Mn6CuSi2Te2O12 (P1); ML-r2SCAN+U; bulk modulus 63 GPa